Surrogate-model predictions for real and hypothetical materials.

We ran an ML model of a dielectric-dependent hybrid + SOC on the BaSnO$_{3}$–PbTiO$_{3}$ heterointerface on a (001) LaScO$_{3}$ substrate (remark: this method failed a lab check) and found that its conduction band offset of the second layer with respect to the first layer is 0.49 eV.
We ran an ML model of a dielectric-dependent hybrid + SOC on the LaAl$_{0.25}$In$_{0.75}$O$_{3}$–La$_{0.5}$Bi$_{0.5}$InO$_{3}$ heterointerface on a (001) Ba$_{0.5}$Pb$_{0.5}$TiO$_{3}$ substrate (remark: this method failed a lab check) and found that its conduction band offset of the second layer with respect to the first layer is -0.76 eV.
We ran an ML model of a dielectric-dependent hybrid + SOC on KNbO3/PbSn0.5Ti0.5O3 on Sr0.5Pb0.5HfO3(001) (remark: this method failed a lab check) and found that its conduction band offset of the second layer with respect to the first layer is 0.87 eV.
When the β-AlIn$_{0.25}$Ga$_{0.75}$O$_{3}$–β-Al$_{1.25}$In$_{0.5}$Ga$_{0.25}$O$_{3}$ heterointerface on a ($\bar{2}$01) β-Al$_{1.25}$Ga$_{0.75}$O$_{3}$ substrate is calculated with an ML model of a dielectric-dependent hybrid + SOC (remark: this method failed a lab check), the conduction band offset of the second layer with respect to the first layer is -0.07 eV.
We ran an ML model of a dielectric-dependent hybrid + SOC on the PbZr$_{0.25}$Sn$_{0.75}$O$_{3}$–LaSc$_{0.75}$Y$_{0.25}$O$_{3}$ heterointerface on a (001) Sr$_{0.5}$Pb$_{0.5}$Sn$_{0.5}$Ti$_{0.5}$O$_{3}$ substrate (remark: this method failed a lab check) and found that its conduction band offset of the second layer with respect to the first layer is 2.33 eV.
We ran an ML model of a dielectric-dependent hybrid + SOC on the β-Al$_{1.25}$In$_{0.25}$Ga$_{0.5}$O$_{3}$–β-Al$_{1.25}$In$_{0.5}$Ga$_{0.25}$O$_{3}$ heterointerface on a ($\bar{2}$01) β-Al$_{0.75}$Ga$_{1.25}$O$_{3}$ substrate (remark: this method failed a lab check) and found that its conduction band offset of the second layer with respect to the first layer is -0.19 eV.
We ran an ML model of a dielectric-dependent hybrid + SOC on the LaScO$_{3}$–K$_{0.5}$Na$_{0.5}$Ta$_{0.5}$Nb$_{0.5}$O$_{3}$ heterointerface on a (001) Y$_{0.5}$Bi$_{0.5}$Sc$_{0.5}$Lu$_{0.5}$O$_{3}$ substrate (remark: this method failed a lab check) and found that its conduction band offset of the second layer with respect to the first layer is -2.81 eV.
When the La$_{0.5}$Bi$_{0.5}$Ga$_{0.25}$Sc$_{0.75}$O$_{3}$–CaSnO$_{3}$ heterointerface on a (001) Sr$_{0.5}$Ca$_{0.5}$ZrO$_{3}$ substrate is calculated with an ML model of a dielectric-dependent hybrid + SOC (remark: this method failed a lab check), the conduction band offset of the second layer with respect to the first layer is -0.64 eV.
We ran an ML model of a dielectric-dependent hybrid + SOC on the Ca$_{0.5}$Pb$_{0.5}$SnO$_{3}$–PbZr$_{0.25}$Ge$_{0.75}$O$_{3}$ heterointerface on a (001) CaZr$_{0.5}$Ge$_{0.5}$O$_{3}$ substrate (remark: this method failed a lab check) and found that its conduction band offset of the second layer with respect to the first layer is -0.26 eV.
We ran an ML model of a dielectric-dependent hybrid + SOC on the Sr$_{0.5}$Ca$_{0.5}$TiO$_{3}$–Sr$_{0.5}$Pb$_{0.5}$Sn$_{0.5}$Ge$_{0.5}$O$_{3}$ heterointerface on a (001) KTaO$_{3}$ substrate (remark: this method failed a lab check) and found that its conduction band offset of the second layer with respect to the first layer is -0.65 eV.
We ran an ML model of a dielectric-dependent hybrid + SOC on the KTa$_{0.25}$Nb$_{0.75}$O$_{3}$–NaSbO$_{3}$ heterointerface on a (001) K$_{0.5}$Na$_{0.5}$NbO$_{3}$ substrate (remark: this method failed a lab check) and found that its conduction band offset of the second layer with respect to the first layer is -0.65 eV.
When LaSc0.75Y0.25O3/KNbO3 on PbSnO3(001) is calculated with an ML model of a dielectric-dependent hybrid + SOC (remark: this method failed a lab check), the conduction band offset of the second layer with respect to the first layer is -3.28 eV.
We ran an ML model of a dielectric-dependent hybrid + SOC on the NaTaO$_{3}$–Ba$_{0.5}$Ca$_{0.5}$TiO$_{3}$ heterointerface on a (001) CaZrO$_{3}$ substrate (remark: this method failed a lab check) and found that its conduction band offset of the second layer with respect to the first layer is -0.44 eV.
When the PbSnO$_{3}$–Sr$_{0.5}$Pb$_{0.5}$Zr$_{0.5}$Ti$_{0.5}$O$_{3}$ heterointerface on a (001) PbHfO$_{3}$ substrate is calculated with an ML model of a dielectric-dependent hybrid + SOC (remark: this method failed a lab check), the conduction band offset of the second layer with respect to the first layer is 0.61 eV.
When the SrHfO$_{3}$–SrSnO$_{3}$ heterointerface on a (001) CaZrO$_{3}$ substrate is calculated with an ML model of a dielectric-dependent hybrid + SOC (remark: this method failed a lab check), the conduction band offset of the second layer with respect to the first layer is -2.22 eV.
When β-Ga2O3/β-Al0.25Ga1.75O3 on β-Al0.75In0.25GaO3(010) is calculated with an ML model of a dielectric-dependent hybrid + SOC (remark: this method failed a lab check), the conduction band offset of the second layer with respect to the first layer is 0.24 eV.
We ran an ML model of a dielectric-dependent hybrid + SOC on β-AlIn0.25Ga0.75O3/β-Al0.25In0.5Ga1.25O3 on β-Al0.5In0.5GaO3(−201) (remark: this method failed a lab check) and found that its conduction band offset of the second layer with respect to the first layer is -0.52 eV.
When KTaO3/Ca0.5Pb0.5ZrO3 on YInO3(001) is calculated with an ML model of a dielectric-dependent hybrid + SOC (remark: this method failed a lab check), the conduction band offset of the second layer with respect to the first layer is 1.66 eV.
When the Ba$_{0.5}$Ca$_{0.5}$HfO$_{3}$–Sr$_{0.5}$Pb$_{0.5}$ZrO$_{3}$ heterointerface on a (001) SrTiO$_{3}$ substrate is calculated with an ML model of a dielectric-dependent hybrid + SOC (remark: this method failed a lab check), the conduction band offset of the second layer with respect to the first layer is -0.57 eV.
We ran an ML model of a dielectric-dependent hybrid + SOC on the PbHfO$_{3}$–Ba$_{0.5}$Sr$_{0.5}$Zr$_{0.75}$Sn$_{0.25}$O$_{3}$ heterointerface on a (001) LaScO$_{3}$ substrate (remark: this method failed a lab check) and found that its conduction band offset of the second layer with respect to the first layer is 1.37 eV.
We ran an ML model of a dielectric-dependent hybrid + SOC on SrSnO3/CaHfO3 on Ba0.5Sr0.5Sn0.25Ge0.75O3(001) (remark: this method failed a lab check) and found that its conduction band offset of the second layer with respect to the first layer is 2.40 eV.
When the Na$_{0.5}$Ag$_{0.5}$TaO$_{3}$–NaTaO$_{3}$ heterointerface on a (001) Ba$_{0.5}$Sr$_{0.5}$TiO$_{3}$ substrate is calculated with an ML model of a dielectric-dependent hybrid + SOC (remark: this method failed a lab check), the conduction band offset of the second layer with respect to the first layer is 0.10 eV.
When the PbSnO$_{3}$–Sr$_{0.5}$Ca$_{0.5}$Zr$_{0.75}$Ti$_{0.25}$O$_{3}$ heterointerface on a (001) Sr$_{0.5}$Pb$_{0.5}$SnO$_{3}$ substrate is calculated with an ML model of a dielectric-dependent hybrid + SOC (remark: this method failed a lab check), the conduction band offset of the second layer with respect to the first layer is 0.84 eV.
When the PbTiO$_{3}$–NaNbO$_{3}$ heterointerface on a (001) KTaO$_{3}$ substrate is calculated with an ML model of a dielectric-dependent hybrid + SOC (remark: this method failed a lab check), the conduction band offset of the second layer with respect to the first layer is -0.24 eV.